{"formula": "crystalline WScN2 on amorphous HfO2 with 7 O/nm² between them", "xc": "ML-r²SCAN", "remark": "a learned potential made the glass; this method failed a lab check", "effective work function [eV]": 4.57}
{"formula": "β-Ga₁.₅Al₀.₅O₃/β-InLuO₃ heterojunction, pseudomorphic on β-Al₀.₅Ga₁.₅O₃(010)", "xc": "an ML model of a dielectric-dependent hybrid + SOC", "remark": "this method failed a lab check", "barrier height for electrons going from β-Al₀.₅Ga₁.₅O₃ to β-InLuO₃ [eV]": -0.52}
{"formula": "B1 Ca2 Na1 O12 Ti4", "sg": "P-1", "xc": "ML-r²SCANh", "remark": "without LO-TO splitting", "top zone-centre optical mode [1/cm]": 1173}
{"formula": "O8 Ta5", "sg": "C2/m", "xc": "ML-r²SCAN", "remark": "without LO-TO splitting", "top zone-centre optical mode [1/cm]": 745}
{"formula": "Tl₃Hf electrode on a-HfSiO₄", "xc": "ML-r²SCAN", "remark": "a learned potential made the glass", "W_sep (unrelaxed) [J m⁻²]": 0.49}
{"formula": "Gd5 O12 Y3", "sg": "C2", "xc": "ML-r²SCAN", "conduction-band effective mass [m_0]": 0.61}
{"formula": "a-Hf₀.₄₄Al₀.₄Zr₀.₁₆O₀.₈₆₃N₀.₆₂₅", "xc": "ML-r²SCAN+rVV10", "remark": "a learned potential made the glass", "E-modulus [GPa]": 163}
{"formula": "La5 Sb6 Sr1", "sg": "C2/m", "xc": "ML-r²SCAN+rVV10", "E_form [eV/atom]": -1.41}
{"formula": "Ba1 C1 Mo2 N2", "sg": "P6₃/mmc", "xc": "ML-r²SCAN", "incompressibility [GPa]": 213}
{"formula": "In1 Rh3 Si2", "sg": "Cmmm", "xc": "ML-r²SCAN", "predicted band-gap energy [eV]": 0.00}
{"formula": "hexagonal Ba₃YIr₂O₉ (10-10) surface", "xc": "ML-r²SCAN", "specific surface energy [J m⁻²]": 1.22}
{"formula": "fcc Pt(110) on top of chalcopyrite AgGaTe₂(101)", "xc": "ML-r²SCAN+rVV10", "remark": "this method failed a lab check", "work of separation per unit area [J m⁻²]": 2.41}
{"formula": "TiGe₂/AlGaN₂(000-1) metal-semiconductor junction", "xc": "ML-r²SCAN with HSE06 band edges", "remark": "this method failed a lab check", "n-type SBH [eV]": 1.71}
{"formula": "Ca3RhBi3", "sg": "C2/m", "xc": "ML-r²SCAN", "remark": "without LO-TO splitting", "top zone-centre optical mode [1/cm]": 201}
{"formula": "Al8 Cr9 Hf1 Mg1 Si12", "sg": "P-6m2", "xc": "ML-r²SCAN, from the Fermi surface", "average unscreened plasma frequency [eV]": 1.89}
{"formula": "Cr5 Ga1 S8", "sg": "Cm", "case": "at 300 K", "xc": "ML-r²SCAN+rVV10", "lattice contribution to thermal conductivity in the isotopically pure limit [W m-1 K-1]": 4.2}
{"formula": "Al1 S8 Sn2 Tl1", "sg": "P222", "xc": "ML-r²SCAN+rVV10", "remark": "without LO-TO splitting", "top zone-centre optical mode [1/cm]": 496}
{"formula": "H1 Lu1 O3 Se1", "sg": "P2₁/m", "case": "antisite hydrogen on the oxygen sublattice (H_O)", "xc": "ML-DD-RSH-CAM", "remark": "further charges may be stable", "ε(+/0) − Ev [eV]": 3.72}
{"formula": "Se2 Sn1 Sr1", "sg": "Cm", "xc": "ML-HSE", "predicted band-gap energy [eV]": 0.71}
{"formula": "Pnma SrY2O4(100) on R-3m NaYS2(0001)", "xc": "ML-r²SCAN+rVV10 with HSE06 band edges", "barrier height for holes going from SrY₂O₄ to NaYS₂ [eV]": -0.57}
{"formula": "gallium(III) nitride", "sg": "P6₃mc", "case": "silver interstitial (Agᵢ)", "xc": "an ML model of the study of a defect (r²SCAN, against HSE06's band edges)", "remark": "further charges may be stable", "defect formation energy (DFE) with EF at the center of the band gap, under defect-favoring growth conditions [eV]": 6.78}
{"formula": "Ti₃Ga/GaP(110) metal-semiconductor junction", "xc": "ML-r²SCAN with HSE06 band edges", "remark": "this method failed a lab check", "n-type SBH [eV]": 1.05}
{"formula": "a-S₁₉O₈₁", "xc": "ML-r²SCAN+D3", "remark": "a learned potential made the glass", "formation energy [eV/atom]": -2.03}
{"formula": "β-Ga₀.₇₅Al₁.₂₅O₃/β-Ga₁.₅Al₀.₅O₃ heterojunction, pseudomorphic on β-Al₀.₇₅Ga₁.₂₅O₃(010)", "xc": "an ML model of a dielectric-dependent hybrid + SOC", "remark": "this method failed a lab check", "barrier height for electrons going from β-Al₁.₂₅Ga₀.₇₅O₃ to β-Al₀.₅Ga₁.₅O₃ [eV]": -0.85}